Machine-learning estimates, not calculations

Calculations on Pnma ZrGe(010) on Fd-3m LaRu2(100) with ML-r2SCAN+rVV10 yield a W_sep of 3 J m⁻².
Calculations on I-4 Zr3Te(100) on Fm-3m YSe(100) with ML-r2SCAN+rVV10 yield a W_sep of 1.66 J m⁻².
With ML-r2SCAN+rVV10, we obtain for P63/mmc Mg(0001) on P3121 GeO2(10-10) (remark: this method failed a lab check: work of separation) a W_sep of 2.8 J m⁻².
Calculations on the cubic AuZn(111)/trigonal CaCd2P2(10-11) interface with ML-r2SCAN+rVV10 (remark: this method failed a lab check: work of separation) yield a W_sep of 1.36 J m⁻².
With ML-r2SCAN+rVV10, we obtain for R-3c GaF3(10-14) on R-3c IrF3(10-14) a W_sep of 2.74 J m⁻².
Calculations on Fm-3m HoS(100) on I41/a CaZnF4(001) with ML-r2SCAN+rVV10 (remark: this method failed a lab check: work of separation) yield a W_sep of 1.53 J m⁻².
With ML-r2SCAN+rVV10, we obtain for the fcc Cu(100)/tetragonal GeO2(100) interface (remark: this method failed a lab check: work of separation) a W_sep of 0.85 J m⁻².
With ML-r2SCAN+rVV10, we obtain for the cubic Ir(111)/cubic CaS(100) interface (remark: this method failed a lab check: work of separation) a W_sep of 1.41 J m⁻².
With ML-r2SCAN+rVV10, we obtain for Ce(111) on TaSi2(0001) (C40 structure) (remark: this method has passed no lab check, and failed one on pairs that react) a W_sep of 3.26 J m⁻².
Calculations on the hexagonal Nb2AlC(0001)/L12 VRh3(100) interface with ML-r2SCAN+rVV10 yield a W_sep of 5.81 J m⁻².
With ML-r2SCAN+rVV10, we obtain for the monoclinic Nb2Se(100)/cubic Pd3Sn(110) interface a W_sep of 2.4 J m⁻².
With ML-r2SCAN+rVV10, we obtain for the perovskite YScO3(001)/cubic OsSi(110) interface a W_sep of 2.06 J m⁻².
With ML-r2SCAN+rVV10, we obtain for the cubic ScAl3(110)/α-CdP2(100) interface (remark: this method failed a lab check: work of separation) a W_sep of 1.36 J m⁻².
Calculations on P63/mmc Os(0001) on P63/mmc BaNiO3(11-20) with ML-r2SCAN+rVV10 (remark: this method failed a lab check: work of separation) yield a W_sep of 1.98 J m⁻².
Calculations on the cubic Fe(111)/CsCl-type HoHg(111) interface with ML-r2SCAN+rVV10 yield a W_sep of 3.07 J m⁻².
With ML-r2SCAN+rVV10, we obtain for the L12 NbIr3(111)/trigonal CaZn2As2(0001) interface (remark: this method failed a lab check: work of separation) a W_sep of 2.24 J m⁻².